Estimates for ideal, clean interfaces

| Compound | Functional | Remark | Ideal work of separation (W_sep) [J m⁻²] |
|---|---|---|---|
| Hf(0001) on Ca-terminated CaSnO3(010) | estimated r2SCAN+rVV10 | this method failed a lab check: a work of adhesion's change between two substrates | 1.95 |
| Ti(0001) on Ta-terminated Ta2B(001) | estimated r2SCAN+rVV10 | this method has passed no lab check, and failed one on pairs that react | 4.66 |